{"formula": "β-AlGaO3/β-Ga2O3 heterostructure, coherently strained to (001)-oriented β-Al0.5Ga1.5O3", "xc": "an ML model of a dielectric-dependent hybrid + spin-orbit coupling", "remark": "this method failed a lab check", "conduction band lineup (β-Ga2O3 measured from β-AlGaO3) [eV]": -0.9}
{"formula": "Ca0.5Pb0.5Zr0.5Sn0.5O3/Ba0.5Sr0.5TiO3 on PbHfO3(001)", "xc": "an ML model of a dielectric-dependent hybrid + spin-orbit coupling", "remark": "this method failed a lab check", "conduction band lineup (Ba0.5Sr0.5TiO3 measured from Ca0.5Pb0.5Zr0.5Sn0.5O3) [eV]": -1.8}
{"formula": "β-Al0.5Ga1.5O3/β-Al0.5In0.25Ga1.25O3 heterostructure, coherently strained to (010)-oriented β-Al0.5In0.5GaO3", "xc": "an ML model of a dielectric-dependent hybrid + spin-orbit coupling", "remark": "this method failed a lab check", "conduction band lineup (β-Al0.5In0.25Ga1.25O3 measured from β-Al0.5Ga1.5O3) [eV]": -0.2}
{"formula": "SrTiO3/CaSn0.5Ge0.5O3 heterostructure, coherently strained to (001)-oriented NdScO3", "xc": "an ML model of a dielectric-dependent hybrid + spin-orbit coupling", "remark": "this method failed a lab check", "conduction band lineup (CaSn0.5Ge0.5O3 measured from SrTiO3) [eV]": 0.0}
{"formula": "Y0.5Bi0.5LuO3/KNb0.75Sb0.25O3 heterostructure, coherently strained to (001)-oriented KTaO3", "xc": "an ML model of a dielectric-dependent hybrid + spin-orbit coupling", "remark": "this method failed a lab check", "conduction band lineup (KNb0.75Sb0.25O3 measured from Y0.5Bi0.5LuO3) [eV]": -2.2}
{"formula": "PbZr0.5Hf0.5O3/La0.5Y0.5InO3 heterostructure, coherently strained to (001)-oriented PrScO3", "xc": "an ML model of a dielectric-dependent hybrid + spin-orbit coupling", "remark": "this method failed a lab check", "conduction band lineup (La0.5Y0.5InO3 measured from PbZr0.5Hf0.5O3) [eV]": 0.9}
{"formula": "Sr0.5Pb0.5TiO3/YInO3 heterostructure, coherently strained to (001)-oriented BaTiO3", "xc": "an ML model of a dielectric-dependent hybrid + spin-orbit coupling", "remark": "this method failed a lab check", "conduction band lineup (YInO3 measured from Sr0.5Pb0.5TiO3) [eV]": 1.3}
{"formula": "KNbO3/CaHf0.5Sn0.5O3 on LaAl0.75Sc0.25O3(001)", "xc": "an ML model of a dielectric-dependent hybrid + spin-orbit coupling", "remark": "this method failed a lab check", "conduction band lineup (CaHf0.5Sn0.5O3 measured from KNbO3) [eV]": 3.5}
{"formula": "β-In0.5Ga1.5O3/β-Al0.5Ga1.5O3 heterostructure, coherently strained to (010)-oriented β-Al0.5In0.5GaO3", "xc": "an ML model of a dielectric-dependent hybrid + spin-orbit coupling", "remark": "this method failed a lab check", "conduction band lineup (β-Al0.5Ga1.5O3 measured from β-In0.5Ga1.5O3) [eV]": 0.8}
{"formula": "PbZrO3/AgNbO3 heterostructure, coherently strained to (001)-oriented Ba0.5Pb0.5ZrO3", "xc": "an ML model of a dielectric-dependent hybrid + spin-orbit coupling", "remark": "this method failed a lab check", "conduction band lineup (AgNbO3 measured from PbZrO3) [eV]": -1.3}
{"formula": "Ba0.5Sr0.5Hf0.75Ti0.25O3/LaGaO3 heterostructure, coherently strained to (001)-oriented AgNbO3", "xc": "an ML model of a dielectric-dependent hybrid + spin-orbit coupling", "remark": "this method failed a lab check", "conduction band lineup (LaGaO3 measured from Ba0.5Sr0.5Hf0.75Ti0.25O3) [eV]": 1.1}
{"formula": "La0.5Y0.5InO3/LaIn0.5Lu0.5O3 heterostructure, coherently strained to (001)-oriented PrScO3", "xc": "an ML model of a dielectric-dependent hybrid + spin-orbit coupling", "remark": "this method failed a lab check", "conduction band lineup (LaIn0.5Lu0.5O3 measured from La0.5Y0.5InO3) [eV]": 1.3}
{"formula": "β-Al0.75In0.25GaO3/β-Al1.5Ga0.5O3 heterostructure, coherently strained to (001)-oriented β-Al0.5In0.25Ga1.25O3", "xc": "an ML model of a dielectric-dependent hybrid + spin-orbit coupling", "remark": "this method failed a lab check", "conduction band lineup (β-Al1.5Ga0.5O3 measured from β-Al0.75In0.25GaO3) [eV]": 0.8}
{"formula": "PbHfO3/Ba0.5Sr0.5ZrO3 on BaHf0.75Ti0.25O3(001)", "xc": "an ML model of a dielectric-dependent hybrid + spin-orbit coupling", "remark": "this method failed a lab check", "conduction band lineup (Ba0.5Sr0.5ZrO3 measured from PbHfO3) [eV]": 1.1}
{"formula": "β-Al0.75In0.5Ga0.75O3/β-AlGaO3 heterostructure, coherently strained to (010)-oriented β-Ga2O3", "xc": "an ML model of a dielectric-dependent hybrid + spin-orbit coupling", "remark": "this method failed a lab check", "conduction band lineup (β-AlGaO3 measured from β-Al0.75In0.5Ga0.75O3) [eV]": 1.1}
{"formula": "BaSnO3/KTaO3 heterostructure, coherently strained to (001)-oriented Ca0.5Pb0.5Hf0.25Sn0.75O3", "xc": "an ML model of a dielectric-dependent hybrid + spin-orbit coupling", "remark": "this method failed a lab check", "conduction band lineup (KTaO3 measured from BaSnO3) [eV]": 0.6}
{"formula": "Ba0.5Ca0.5HfO3/La0.5Bi0.5Al0.25Sc0.75O3 on SrHfO3(001)", "xc": "an ML model of a dielectric-dependent hybrid + spin-orbit coupling", "remark": "this method failed a lab check", "conduction band lineup (La0.5Bi0.5Al0.25Sc0.75O3 measured from Ba0.5Ca0.5HfO3) [eV]": -1.0}
{"formula": "KTa0.5Sb0.5O3/AgSbO3 heterostructure, coherently strained to (001)-oriented LaAlO3", "xc": "an ML model of a dielectric-dependent hybrid + spin-orbit coupling", "remark": "this method failed a lab check", "conduction band lineup (AgSbO3 measured from KTa0.5Sb0.5O3) [eV]": -3.2}
{"formula": "Y0.5Bi0.5GaO3/PbSnO3 heterostructure, coherently strained to (001)-oriented Ba0.5Sr0.5TiO3", "xc": "an ML model of a dielectric-dependent hybrid + spin-orbit coupling", "remark": "this method failed a lab check", "conduction band lineup (PbSnO3 measured from Y0.5Bi0.5GaO3) [eV]": -1.3}
{"formula": "PbSnO3/BiAl0.25Sc0.75O3 heterostructure, coherently strained to (001)-oriented LaScO3", "xc": "an ML model of a dielectric-dependent hybrid + spin-orbit coupling", "remark": "this method failed a lab check", "conduction band lineup (BiAl0.25Sc0.75O3 measured from PbSnO3) [eV]": 0.5}
{"formula": "BaHf0.5Ge0.5O3/NaNbO3 heterostructure, coherently strained to (001)-oriented KTa0.5Sb0.5O3", "xc": "an ML model of a dielectric-dependent hybrid + spin-orbit coupling", "remark": "this method failed a lab check", "conduction band lineup (NaNbO3 measured from BaHf0.5Ge0.5O3) [eV]": -3.0}
{"formula": "β-Al1.25In0.5Ga0.25O3/β-In0.5Ga1.5O3 heterostructure, coherently strained to (−201)-oriented β-Al1.25In0.25Ga0.5O3", "xc": "an ML model of a dielectric-dependent hybrid + spin-orbit coupling", "remark": "this method failed a lab check", "conduction band lineup (β-In0.5Ga1.5O3 measured from β-Al1.25In0.5Ga0.25O3) [eV]": -0.8}
{"formula": "CaHfO3/LaAl0.5Sc0.5O3 heterostructure, coherently strained to (001)-oriented Ba0.5Ca0.5ZrO3", "xc": "an ML model of a dielectric-dependent hybrid + spin-orbit coupling", "remark": "this method failed a lab check", "conduction band lineup (LaAl0.5Sc0.5O3 measured from CaHfO3) [eV]": 0.0}
{"formula": "AgTaO3/K0.5Na0.5SbO3 heterostructure, coherently strained to (001)-oriented PbHf0.75Ti0.25O3", "xc": "an ML model of a dielectric-dependent hybrid + spin-orbit coupling", "remark": "this method failed a lab check", "conduction band lineup (K0.5Na0.5SbO3 measured from AgTaO3) [eV]": -2.3}